Predictions of a model fitted to DFT for possibly hypothetical materials (not simulated directly)

ML-r2SCAN+rVV10 run on rutile RuO2 (101)/cubic GaSb (110) finished: shortest interatomic distance across the interface = 1.84 Å